At the ML-DFT (r2SCAN) level, ordered K₀.₅Rb₀.₅Ru₂SeS in I4/mmm, No. 139 shows a heat of formation of -0.7 eV/atom. At the ML-r²SCAN+U level, KBO2 in P-3m1 shows a heat of formation of -2.4 eV/atom.